Surrogate-model predictions

4H-SiC, F on C's site next to interstitial Mn; ML-estimated HSE06; complex binding energy for total charge +2 1.18 eV
monoclinic HfO2, Cu_i defect and a single Cu interstitial side by side; ML-predicted HSE06; neutral complex dissociation energy 1.31 eV